{"formula": "KLiMgS2", "sg": "I-4m2", "xc": "ML-DFT-r2SCAN", "effective mass of holes [m_0]": 1.64}
{"formula": "BaGeTe2", "sg": "P4/mmm", "xc": "ML-r2SCAN+rVV10", "effective mass of holes [m_0]": 0.234}
{"formula": "As2 S3", "sg": "R-3m, No. 166", "xc": "ML-r2SCAN+rVV10", "effective mass of holes [m_0]": 0.56}
{"formula": "H6 N7 Na1 O2 Ru3", "sg": "C2/c, No. 15", "xc": "ML-r2SCAN+rVV10", "effective mass of holes [m_0]": 3.05}
{"formula": "As1 F1 Sr1 Zn1", "sg": "P4/nmm, No. 129", "xc": "ML-DFT-r2SCAN", "effective mass of holes [m_0]": 0.53}
{"formula": "C30H20Zn3As14S12", "sg": "P-1", "xc": "ML-r2SCAN+rVV10", "effective mass of holes [m_0]": 5.8}
{"formula": "KMg2Cd2As3", "sg": "R-3m", "xc": "ML-r2SCAN+rVV10", "effective mass of holes [m_0]": 0.48}
{"formula": "Mo2 Na1 O8 Rb3", "sg": "P-3m1, No. 164", "xc": "ML-DFT-r2SCAN", "effective mass of holes [m_0]": 8.2}
{"formula": "C1 Gd1 N2 O2 Pr1", "sg": "C2/c, No. 15", "xc": "ML-DFT-r2SCAN", "effective mass of holes [m_0]": 2.82}
{"formula": "Ac2 Li1 S6 Ta1", "sg": "R-3, No. 148", "xc": "ML-DFT-r2SCAN", "effective mass of holes [m_0]": 0.73}
{"formula": "SrScInTe3", "sg": "P21/m", "xc": "ML-r2SCAN+rVV10", "effective mass of holes [m_0]": 0.50}
{"formula": "Al1 C2 Ga1 Ge1 N2 Si1", "sg": "I-42m, No. 121", "xc": "ML-DFT-r2SCAN", "effective mass of holes [m_0]": 0.76}
{"formula": "Nb1 Ni15 O20 Sb1 Zn1", "sg": "P1, No. 1", "xc": "ML-DFT-r2SCAN", "effective mass of holes [m_0]": 5.7}
{"formula": "Ag1 Ba2 Np1 O5", "sg": "Immm, No. 71", "xc": "ML-DFT-r2SCAN", "effective mass of holes [m_0]": 4.2}
{"formula": "Ag10 Cd5 Ge3 S20 Si2", "sg": "P-3m1, No. 164", "xc": "ML-r2SCAN+rVV10", "effective mass of holes [m_0]": 1.17}
{"formula": "C18H15AtN4O2", "sg": "P-1", "xc": "ML-r2SCAN+rVV10", "effective mass of holes [m_0]": 7.7}